Output of a DFT surrogate for real and hypothetical materials (not first-principles results):

* SnBiAs8 (Pm-3m): ML-r²SCAN volume-specific absorption cross-section σ_abs/V of a small sphere in H₂O (400–700 nm) 5.15 μm²/μm³